# A fitted model's guesses for real and hypothetical materials

Q: What does an ML model of the study of a defect (r2SCAN, against HSE06's band edges) give for Te on I's site in RbS2IO8 (C2/m) (remark: further charges may be stable)?
A: The defect's formation energy in mid-gap, under the growth that favours it is 0.76 eV.

Q: What does ML-r2SCAN with HSE06 band edges give for Te on O's site in Ba3Cd4O7 (Immm) (in the growth that favours it most) (remark: further charges may be stable)?
A: The formation energy with Fermi level in mid gap is 3.02 eV.

Q: What does an ML model of the study of a defect (r2SCAN, against HSE06's band edges) give for a Cl-on-S substitution in magnesium sulfide (Fm-3m) (remark: further charges may be stable)?
A: The defect's formation energy in mid-gap, under the growth that favours it is -0.58 eV.

Task: estimate the ML-r2SCAN+rVV10 with HSE06 band edges result for an Ag-on-K antisite defect in K2AgSbSe4 (Pnn2) (defect formation energy minimized over growth conditions) (remark: further charges may be stable).
Answer: formation energy with Fermi level in mid gap 0.45 eV